Estimated by a model fitted to DFT

At the estimated HSE06 level, a nearest-neighbor pair of a Si interstitial and As in place of one Si atom in 4H-SiC (remark: shallow levels aren't counted) shows a +2/+1 level below the conduction band minimum of 1.55 eV. At the ML-HSE06 level, interstitial Cl paired with a single As atom replacing Ga at nearest-neighbour distance in zinc-blende GaAs (remark: shallow levels aren't counted) shows a +1/0 transition level relative to the CBM (downward) of 0.45 eV. According to ML-predicted HSE06, an Al atom occupying a W site paired with an extra, interstitial Cr atom in 2H-WS2 in P63/mmc (remark: shallow levels aren't counted) has a transition level below conduction band (0/-1) of 1.11 eV. According to surrogate HSE06, a manganese atom occupying a zirconium site next to yttrium on the hafnium site in HfZrO4 in Pc (an ordered alloy) (remark: shallow levels aren't counted) has a -1/-2 level below the conduction band minimum of 3.46 eV. At the ML-HSE06 level, Ti on Si's site next to Y on Si's site in sinoite (Si2N2O) (remark: shallow levels aren't counted) shows a charge transition level (-1/-2) below the conduction band minimum of 1.44 eV. According to ML-predicted HSE06, the first-neighbour pair formed by W substituting for Ga and a single Li interstitial in wurtzite GaN (remark: shallow levels aren't counted) has a charge transition level (+4/+3) below the conduction band minimum of 2.45 eV. At the ML-predicted HSE06 level, a nearest-neighbor pair of substitutional S on the O sublattice and substitutional Be on the Ge sublattice in rutile GeO2 (remark: shallow levels aren't counted) shows a transition level below conduction band (0/-1) of 1.71 eV. At the ML-HSE06 level, the Fe_Hf-La_Hf complex in monoclinic HfO2 in P21/c (remark: shallow levels aren't counted) shows a CBM-referenced depth of ε(+1/0) of 5.08 eV.